Estimates for ideal, clean interfaces

Task: estimate the surrogate r2SCAN+rVV10 result for La2Si2O7 (011) with a Nb3Sn (100) overlayer (remark: this method failed a lab check: work of separation).
Answer: work of separation 1.5 J/m^2

Task: estimate the surrogate r2SCAN+rVV10 result for ilmenite-type CaSnO3 (10-14) with a hexagonal YSi2 (10-10) overlayer (remark: this method failed a lab check: work of separation).
Answer: work of separation 1.37 J/m^2

Task: estimate the surrogate r2SCAN+rVV10 result for LaCuOS (101) with a Ru (10-11) overlayer (remark: this method failed a lab check: work of separation).
Answer: work of separation 2.09 J/m^2

Task: estimate the surrogate r2SCAN+rVV10 result for Fm-3m Pb(111) on P6/mmm ZrB2(10-11).
Answer: work of separation 1.73 J/m^2

Q: What does surrogate r2SCAN+rVV10 give for YNiSb (110) with a BaCeO3 (001) overlayer?
A: The work of separation is 2.03 J/m^2.

Task: estimate the surrogate r2SCAN+rVV10 result for Ba5Nb4O15 (0001) with a LaInO3 (110) overlayer.
Answer: work of separation 1.17 J/m^2

Task: estimate the surrogate r2SCAN+rVV10 result for TiAl (101) with an Y4C5 (110) overlayer.
Answer: work of separation 2.53 J/m^2

Q: What does surrogate r2SCAN+rVV10 give for the CuZn (110)–ZrC (110) interface (remark: this method has passed no lab check, and failed one on pairs that react)?
A: The work of separation is 3.25 J/m^2.

Task: estimate the surrogate r2SCAN+rVV10 result for Ni2B (110) with a PdGa (100) overlayer.
Answer: work of separation 3.45 J/m^2

Q: What does surrogate r2SCAN+rVV10 give for monoclinic HfO2 (11-1) with a Xe (110) overlayer?
A: The work of separation is 0.22 J/m^2.

Q: What does surrogate r2SCAN+rVV10 give for TaSb2 (20-1) with a ZrB12 (100) overlayer?
A: The work of separation is 1.79 J/m^2.

Task: estimate the surrogate r2SCAN+rVV10 result for Nb(110) on Y2SiO5(001) (X2 oxyorthosilicate structure) (remark: this method failed a lab check: a work of adhesion's change between two substrates).
Answer: work of separation 1.41 J/m^2

Task: estimate the surrogate r2SCAN+rVV10 result for Ca2GeO4 (100) with a Rb2SnCl6 (110) overlayer.
Answer: work of separation 0.48 J/m^2

Q: What does surrogate r2SCAN+rVV10 give for the W (110)–YOF (0001) interface (remark: this method failed a lab check: a work of adhesion's change between two substrates)?
A: The work of separation is 0.64 J/m^2.

Q: What does surrogate r2SCAN+rVV10 give for IrF3 (10-14) with a Ga (111) overlayer (remark: this method failed a lab check: work of separation)?
A: The work of separation is 2.9 J/m^2.

Task: estimate the surrogate r2SCAN+rVV10 result for KPrTe2 (10-14) with a ScNi2 (100) overlayer (remark: this method failed a lab check: work of separation).
Answer: work of separation 1.56 J/m^2

Task: estimate the surrogate r2SCAN+rVV10 result for LaPd3 (100) with a CoPt (100) overlayer.
Answer: work of separation 3.72 J/m^2

Task: estimate the surrogate r2SCAN+rVV10 result for Cu2HgSiSe4 (010) with a HfN (100) overlayer (remark: this method failed a lab check: work of separation).
Answer: work of separation 1.27 J/m^2

Task: estimate the surrogate r2SCAN+rVV10 result for the Ir (001)–corundum-type Ga2O3 (0001) interface (remark: this method failed a lab check: a work of adhesion's change between two substrates).
Answer: work of separation 1.39 J/m^2

Q: What does surrogate r2SCAN+rVV10 give for P63/mmc Lu(0001) on Pm-3m ScAl3(100)?
A: The work of separation is 3.21 J/m^2.

Q: What does surrogate r2SCAN+rVV10 give for R32 Ni3Se2(10-11) on I4/mmm SrGa4(112)?
A: The work of separation is 1.35 J/m^2.

Q: What does surrogate r2SCAN+rVV10 give for the Ga (010)–Mo2N (100) interface (remark: this method has passed no lab check, and failed one on pairs that react)?
A: The work of separation is 2.71 J/m^2.

Q: What does surrogate r2SCAN+rVV10 give for YAg (111) with a V3Sb (111) overlayer?
A: The work of separation is 2.66 J/m^2.

Q: What does surrogate r2SCAN+rVV10 give for Cmcm LaRh(111) on Fm-3m Pt(111)?
A: The work of separation is 3.65 J/m^2.